Machine-learning estimates, not calculations

Al(001) in contact with Ti5Si3(10−10) (Mn5Si3 type) was studied in ML-predicted r2SCAN+rVV10 (remark: this method has passed no lab check, and failed one on pairs that react), where its interfacial cleavage energy equals 2.81 J m-2.
YSi(001) on a Pt2Ge3(100) substrate was studied in ML-predicted r2SCAN+rVV10, where its work of separation (WoS) equals 2.8 J m-2.
AgCl(110) on a ZnSe(110) substrate was studied in ML-predicted r2SCAN+rVV10, where its work of separation (WoS) equals 0.96 J m-2.
Within ML-predicted r2SCAN+rVV10, cubic ZnS(110) on an YTaO4(010) substrate is found to have a work of separation (WoS) of 0.57 J m-2.